Crystal	Space group	Method	Spacing of the two lowest conduction bands in the spin channel of the CBM [eV]
V3(PO4)2	#14	ML-r2SCAN+U+rVV10	0.20
Mg14CoZnO16	#123	ML-r2SCAN+U	0.71
Ge2MoO5	#139	ML-r2SCAN+U	0.30
Na2LiNpBr6	#146	ML-r2SCAN+rVV10	0.02
Rb4La3CeO8	#166	ML-r2SCAN+U	0.10
UP2Se6	#84	ML-r2SCAN+rVV10	0.01
Cs2Ca2PuO6	P21	ML-DFT (r2SCAN)	0.02
Cs3Ce2NpS6	#12	ML-r2SCAN+rVV10	0.17
CsCrF4	P21/c	ML-DFT (r2SCAN)	0.05
PuI2F2	#43	ML-DFT (r2SCAN)	0.01
Ba5Mo2W3S20	#11	ML-DFT (r2SCAN)	0.00
Sr3Mn2PtO9	#166	ML-r2SCAN+U	0.02
Fe6Mo6I11O8F5	#15	ML-r2SCAN+U	0.02
Sr3ZnRu2O9	P21/c	ML-DFT (r2SCAN)	0.01
MgMn(SO4)2	#119	ML-r2SCAN+U	0.43
CaFeS2	#115	ML-r2SCAN+rVV10	0.29
FrNpS2	#44	ML-r2SCAN+rVV10	0.30
La3MnAlSe7	#173	ML-r2SCAN+rVV10	0.00
RaInFeN5	#71	ML-DFT (r2SCAN)	0.14
Ca2ZnFeAgN8	#1	ML-DFT (r2SCAN)	0.21
K2Mn(PO4)2	#147	ML-r2SCAN+U	0.01
CeUI2Cl4	#6	ML-r2SCAN+U	0.01
CaTa2Ni3O10	#15	ML-r2SCAN+U	0.04
Ca2La2GaBMo2O12	#6	ML-r2SCAN+U	0.07